formula	space group	method	bulk modulus B [GPa]
Ti2Sc4HfB8F12	P-6	ML-r2SCAN+rVV10	82
Rh6Ag19Np4Mg5	P-6c2	ML-r2SCAN	97
In5Ga12Sn5Pt18	P4/mmm	ML-r2SCAN+rVV10	141
CaKN	P4/nmm	ML-r2SCAN+rVV10	38.0
C10H13NOS	P-1	ML-r2SCAN+rVV10	11.7
MnZnCuCaSe4	Pm	ML-r2SCAN	50.7
In2Ca	P6_3/mmc	ML-r2SCAN+rVV10	47.1
In2ScB6	I4cm	ML-r2SCAN+rVV10	123
GaRhTh2	P4/mmm	ML-r2SCAN	98
Sc2Si6Be7	P4_332	ML-r2SCAN	108
Mo3V4	R-3	ML-r2SCAN	226
MgRhGa2	Cmmm	ML-r2SCAN	106
Mg3Y2Si3O12	C2/c	ML-r2SCAN	129
SnCuPdIr	F-43m	ML-r2SCAN	194
InBiS3	Pm	ML-r2SCAN	29.3
GaCo2Ti3	P4/mmm	ML-r2SCAN	145